Learned estimates of DFT results for known or invented materials (not simulated directly).

Within ML-r²SCAN+rVV10, 1L GeS contacted by Cr (110) is found to have a unrelaxed work of separation of 4.61 J/m².
1L WSSe (S side down) contacted by Cu (110) was studied in ML-r²SCAN+rVV10, where its unrelaxed work of separation equals 1.00 J/m².